Formula; Space group; Method; ε″ (interband, 0.5 eV)
Cu2GaTe2Se; Cc, monoclinic; ML-r2SCAN+rVV10; 26
V2MoSe2; R-3m, rhombohedral; ML-r²SCAN; 29
Y2Cu3CdSi4; P-4m2, tetragonal; ML-r²SCAN; 42
Sr6CrPt2; R3m; ML-r²SCAN; 42
Sc13Ni6In; R-3m, rhombohedral; ML-r²SCAN; 63
Eu2Ag6P5; I4/mmm, tetragonal; ML-r²SCAN; 20
Co2Ir; I4/mmm, tetragonal; ML-r²SCAN; 67
ScRh4Zn3; P4/mmm, tetragonal; ML-r²SCAN; 46